InSb (100) covered by TaO₂ (100); ML-r2SCAN+rVV10 with HSE06 band edges (remark: this method failed a lab check); electron barrier: -0.05 eV
Im-3m Fe(100) on Pmc21 AlGaN2(100) [wurtzite (11-20)]; ML-r2SCAN+rVV10 with HSE06 band edges (remark: this method failed a lab check); electron barrier: 1.87 eV
RuGe (100) covered by CuS (0001); ML-r2SCAN+rVV10 with HSE06 band edges (remark: this method failed a lab check); electron barrier: 0.27 eV
MgAl₂O₄ (100) covered by Fe (110); ML-r2SCAN+rVV10 with HSE06 band edges (remark: this method failed a lab check); electron barrier: 2.93 eV
ZnWO₄ (110) covered by Nb₂AlC (0001); ML-r2SCAN+rVV10 with HSE06 band edges (remark: this method failed a lab check); electron barrier: 0.45 eV
CaF₂ (111) covered by HfN (100), lattice match 3; ML-r2SCAN+rVV10 with HSE06 band edges (remark: this method failed a lab check); electron barrier: 1.37 eV
BPO₄ (100) covered by Pm (0001); ML-r2SCAN+rVV10 with HSE06 band edges (remark: this method failed a lab check; 4f levels left out); electron barrier: 3.04 eV
CaMoO₄ (001) covered by TaSi₂ (101̄0); ML-r2SCAN+rVV10 with HSE06 band edges (remark: this method failed a lab check); electron barrier: 0.43 eV
ε-GaSe (0001) covered by TiSi (001); ML-r2SCAN+rVV10 with HSE06 band edges (remark: this method failed a lab check); electron barrier: 0.27 eV
P4/nmm TaMoN(001) on R-3c InF3(01-12); ML-r2SCAN+rVV10 with HSE06 band edges (remark: this method failed a lab check); electron barrier: 0.35 eV
PbS (100) covered by Ni₂Si (101); ML-r2SCAN+rVV10 with HSE06 band edges (remark: this method failed a lab check); electron barrier: -0.05 eV
ZnSe (100) covered by Mo₂GaC (0001); ML-r2SCAN+rVV10 with HSE06 band edges (remark: this method failed a lab check); electron barrier: 1.20 eV
ZnCr₂O₄ (110) covered by CoSi (110); ML-r2SCAN+rVV10 with HSE06 band edges (remark: this method failed a lab check); electron barrier: 1.96 eV
MgGeAs₂ (100) covered by LaSn₃ (100); ML-r2SCAN+rVV10 with HSE06 band edges (remark: this method failed a lab check); electron barrier: 0.75 eV
NaAlF₄ (010) covered by NbIr (101); ML-r2SCAN+rVV10 with HSE06 band edges (remark: this method failed a lab check); electron barrier: 2.26 eV
BaZnO₂ (0001) covered by Bi (0001); ML-r2SCAN+rVV10 with HSE06 band edges (remark: this method failed a lab check); electron barrier: 1.56 eV
CuBr (110) covered by NdPt₂ (100); ML-r2SCAN+rVV10 with HSE06 band edges (remark: this method failed a lab check; 4f levels left out); electron barrier: 0.90 eV
GaP (100) covered by V₂AlC (0001); ML-r2SCAN+rVV10 with HSE06 band edges (remark: this method failed a lab check); electron barrier: 1.51 eV
AlN (101̄0) covered by Fe₃Si (111); ML-r2SCAN+rVV10 with HSE06 band edges (remark: this method failed a lab check); electron barrier: 2.74 eV
MgS (100) covered by LiTl (111); ML-r2SCAN+rVV10 with HSE06 band edges (remark: this method failed a lab check); electron barrier: 0.99 eV
Ba₂ZrS₄ (101) covered by Hf₃Si₂ (100), lattice match 2; ML-r2SCAN+rVV10 with HSE06 band edges (remark: this method failed a lab check); electron barrier: -0.71 eV
ZnSnO₃ (112̄0) covered by Re (0001); ML-r2SCAN+rVV10 with HSE06 band edges (remark: this method failed a lab check); electron barrier: 0.00 eV
Pnma Co2Si(101) on R-3m AgRhS2(01-12); ML-r2SCAN+rVV10 with HSE06 band edges (remark: this method failed a lab check); electron barrier: 0.75 eV
Pm-3m FeCo(110) on F-43m ZnS(110); ML-r2SCAN+rVV10 with HSE06 band edges (remark: this method failed a lab check); electron barrier: 0.93 eV
ZnIn₂Te₄ (100) covered by TiN (100); ML-r2SCAN+rVV10 with HSE06 band edges (remark: this method failed a lab check); electron barrier: 0.76 eV
MgCl₂ (0001) covered by HoRh (110); ML-r2SCAN+rVV10 with HSE06 band edges (remark: this method failed a lab check; 4f levels left out); electron barrier: 1.02 eV
SrMg₂N₂ (0001) covered by rock-salt NbN (100); ML-r2SCAN+rVV10 with HSE06 band edges (remark: this method failed a lab check); electron barrier: 1.08 eV
ZnSe₂ (110) covered by Ag (110), lattice match 4; ML-r2SCAN+rVV10 with HSE06 band edges (remark: this method failed a lab check); electron barrier: 1.02 eV
PbSe (100) covered by In (110); ML-r2SCAN+rVV10 with HSE06 band edges (remark: this method failed a lab check); electron barrier: -0.27 eV
AlN (112̄0) covered by TaSe₃ (001); ML-r2SCAN+rVV10 with HSE06 band edges (remark: this method failed a lab check); electron barrier: 3.99 eV
TiO₂ (110) [P4₂/mnm] covered by MgAg (110); ML-r2SCAN+rVV10 with HSE06 band edges (remark: this method failed a lab check); electron barrier: 0.44 eV
P63/mmc Hf(10-11) on F-43m ErAuSn(110); ML-r2SCAN+rVV10 with HSE06 band edges (remark: this method failed a lab check; 4f levels left out); electron barrier: 0.15 eV